Surrogate-model predictions

{"formula": "α-quartz SiO2", "sg": "P3221", "case": "Ga on the O site paired with a K interstitial", "xc": "estimated HSE06", "association energy for Ga_O(+3) + K_i(+1) → Ga_O–K_i(+4) [eV]": -1.24}
{"formula": "sapphire (Al2O3)", "case": "La substituting for Al beside a Be_Al substitution", "xc": "ML-estimated HSE06", "binding energy of the complex formed via Be_Al(-1) + La_Al(0) → Be_Al–La_Al(-1) [eV]": 0.38}
{"formula": "HfZrO4", "sg": "Pc", "case": "nearest-neighbor pair of an extra, interstitial potassium atom and a Sc_Hf substitution, an ordered alloy", "xc": "estimated HSE06", "E_B (neutral) [eV]": 5.12}
{"formula": "zinc-blende BAs", "case": "nearest-neighbor pair of a V_B vacancy and phosphorus substituting for arsenic", "xc": "ML-HSE06", "neutral complex dissociation energy [eV]": 0.6}
{"formula": "ZnO", "case": "K_Zn–V_Zn pair, q = -3, wurtzite", "xc": "ML-estimated HSE06", "migration barrier [eV]": 1.45}
{"formula": "hexagonal BN", "case": "Al-on-B substitution paired with W substituting for B at nearest-neighbour distance", "xc": "estimated HSE06", "remark": "shallow levels aren't counted", "energy of the +2/+1 transition below the conduction band bottom [eV]": 3.96}
{"formula": "litharge-type SnO", "case": "one Li atom in place of a host Sn atom as a nearest neighbour of a single Ba atom replacing Sn", "xc": "surrogate HSE06", "energy gain upon Ba_Sn(0) + Li_Sn(-1) → Ba_Sn–Li_Sn(-1) [eV]": 0.23}
{"formula": "zinc-blende InP", "case": "In in place of one P atom paired with an extra, interstitial Na atom", "xc": "surrogate HSE06", "energy gain upon In_P(-1) + Na_i(+1) → In_P–Na_i(0) [eV]": 0.51}
{"formula": "monoclinic ZrO2", "case": "niobium atom occupying a zirconium site beside chlorine substituting for oxygen", "xc": "ML-predicted HSE06", "pair binding energy (Cl_O(+3) + Nb_Zr(+1) → Cl_O–Nb_Zr(+4)) [eV]": -0.42}
{"formula": "ZrSiO4", "sg": "I41/amd", "case": "Ge in place of one Zr atom next to an extra, interstitial Cr atom", "xc": "ML-estimated HSE06", "remark": "shallow levels aren't counted", "+2/+1 thermodynamic level (from VBM) [eV]": 3.06}
{"formula": "fcc Ni", "case": "Hf on Ni moving with a neighbouring V_Ni", "xc": "estimated r2SCAN", "kinetic barrier to long-range diffusion [eV]": 1.43}
{"formula": "β-Ga2O3", "case": "B_Ga substitution paired with a Hf_Ga substitution", "xc": "ML-HSE06", "stabilization energy of the pair in B_Ga(0) + Hf_Ga(+1) → B_Ga–Hf_Ga(+1) [eV]": 0.19}